crystal	functional	remark	work of separation W_sep [J m⁻²]
Pm-3n V3Sn(100) on Pm-3m SrTiO3(100)	ML-r2SCAN+rVV10	this method failed a lab check	2.7
orthorhombic Ta3S2(010)/tetragonal Ca4As2O(001) interface	ML-r2SCAN+rVV10	this method failed a lab check	0.5